Machine-learning estimates, not calculations

compound; theory; remark; result
monoclinic Co₂Al₉ (101)/hexagonal aluminum nitride (0001)B junction; surrogate r2SCAN+rVV10; this method failed a lab check: work of separation; work of interfacial separation 2.97 J/m²
tungsten (110)/C40-structured tantalum disilicide (11−21); surrogate r2SCAN+rVV10; this method has passed no lab check, and failed one on pairs that react; work of separation (WoS) 4.58 J/m²
C40 niobium digermanide (10-11)/hexagonal lanthanum fluoride selenide (0001) junction; surrogate r2SCAN+rVV10; this method failed a lab check: work of separation; work of interfacial separation 0.83 J/m²
cubic LaRh₂ (111)/titanium disilicide (001) [Fddd] junction; surrogate r2SCAN+rVV10; -; work of interfacial separation 3.06 J/m²
cubic MgAg (110)/hexagonal vanadium diboride (10-11) junction; surrogate r2SCAN+rVV10; -; work of interfacial separation 2.39 J/m²
hexagonal thulium (0001)/hexagonal BaAgSb (0001) junction; surrogate r2SCAN+rVV10; this method failed a lab check: work of separation; work of interfacial separation 1.02 J/m²
hexagonal tantalum diboride (0001)/cubic titanium carbide (100) junction; surrogate r2SCAN+rVV10; -; work of interfacial separation 4.46 J/m²
Fm-3m ScS(100) on Pm-3m NbO(100); surrogate r2SCAN+rVV10; -; work of interfacial separation 1.69 J/m²
MoSi2-type TaNi₂ (001)/orthorhombic platinum silicide (100) junction; surrogate r2SCAN+rVV10; -; work of interfacial separation 4.07 J/m²
cubic SrTl (111)/spinel zinc chromite (111) junction; surrogate r2SCAN+rVV10; this method failed a lab check: work of separation; work of interfacial separation 2.39 J/m²
cubic ruthenium aluminide (111)/rhombohedral bismuth triiodide (01-12) junction; surrogate r2SCAN+rVV10; this method failed a lab check: work of separation; work of interfacial separation 2.29 J/m²
P63/mmc Tm(10-11) on Fm-3m SrF2(111); surrogate r2SCAN+rVV10; this method failed a lab check: work of separation; work of interfacial separation 1.02 J/m²
L21 Co₂FeAl (111)/orthorhombic osmium diphosphide (010) junction; surrogate r2SCAN+rVV10; this method failed a lab check: work of separation; work of interfacial separation 3.51 J/m²
tetragonal V₃B₂ (100)/tetragonal xenon difluoride (101) junction; surrogate r2SCAN+rVV10; this method failed a lab check: work of separation; work of interfacial separation 4.71 J/m²
trigonal discandium carbide (01-11)/cubic cadmium selenide (110) junction; surrogate r2SCAN+rVV10; this method failed a lab check: work of separation; work of interfacial separation 1.76 J/m²
cubic iridium (111)/orthorhombic palladium monosilicide (101) junction; surrogate r2SCAN+rVV10; -; work of interfacial separation 3.77 J/m²
rhombohedral RbYS₂ (0001)/rock-salt magnesium oxide (100) junction; surrogate r2SCAN+rVV10; -; work of interfacial separation 0.15 J/m²
orthorhombic zirconium digermanide (001)/cubic Sc₃InN (110) junction; surrogate r2SCAN+rVV10; -; work of interfacial separation 2.07 J/m²
β-Ta₂N (0001)/rhombohedral alumina (01-12) junction; surrogate r2SCAN+rVV10; this method failed a lab check: work of separation; work of interfacial separation 2.52 J/m²
tetragonal HfSiS (001)/ferroelectric orthorhombic zirconia (100) junction; surrogate r2SCAN+rVV10; this method failed a lab check: work of separation; work of interfacial separation 1.97 J/m²
hexagonal Sc₅Si₃ (10-10)/L12 trinickel silicide (110) junction; surrogate r2SCAN+rVV10; -; work of interfacial separation 4.27 J/m²
cubic aluminum phosphide (110)/orthorhombic magnesium dititanate (110) junction; surrogate r2SCAN+rVV10; -; work of interfacial separation 1.27 J/m²
Fd-3m Ge(100) on P4/nmm SmSF(001); surrogate r2SCAN+rVV10; -; work of interfacial separation 0.94 J/m²
fcc copper (110)/cubic copper(I) chloride (111)A junction; surrogate r2SCAN+rVV10; this method failed a lab check: work of separation; work of interfacial separation 0.61 J/m²
rhodium (111)/ruthenium diboride-structured ruthenium diboride (210); surrogate r2SCAN+rVV10; this method has passed no lab check, and failed one on pairs that react; work of separation (WoS) 4.26 J/m²
Pm-3n Mo3Ge(110) on Fm-3m CaO(100); surrogate r2SCAN+rVV10; this method failed a lab check: work of separation; work of interfacial separation 1.77 J/m²
P63/mmc Re(0001) on C2/m NbSb2(10-1); surrogate r2SCAN+rVV10; -; work of interfacial separation 2.35 J/m²
rhombohedral arsenic (0001)/C15 ScNi₂ (111) junction; surrogate r2SCAN+rVV10; -; work of interfacial separation 2.28 J/m²
rhombohedral SrSn₂As₂ (0001)/ZrSi2-type hafnium digermanide (010) junction; surrogate r2SCAN+rVV10; -; work of interfacial separation 1.05 J/m²
Immm V3B4(001) on Fm-3m Th(111); surrogate r2SCAN+rVV10; -; work of interfacial separation 3.64 J/m²
β-WP₂ (021)/hexagonal magnesium telluride (10-10) junction; surrogate r2SCAN+rVV10; this method failed a lab check: work of separation; work of interfacial separation 0.81 J/m²
cubic PtAl (110)/monoclinic CuAl (001) junction; surrogate r2SCAN+rVV10; -; work of interfacial separation 3.26 J/m²